# Predictions of a model fitted to DFT for possibly hypothetical materials

compound, space group, system, functional, ionization potential [eV]
CaBePF, P3m1, (11-20) surface, ML-r²SCAN, 4.54
CsNbO3, Pm-3m, (211) surface, ML-r²SCAN+rVV10, 5.67
(0001) RbNaTlBi surface, R3m, -, ML-r²SCAN+rVV10, 2.11
(110) ZnHgS2 surface, I-42d, -, ML-r²SCAN+rVV10, 6.11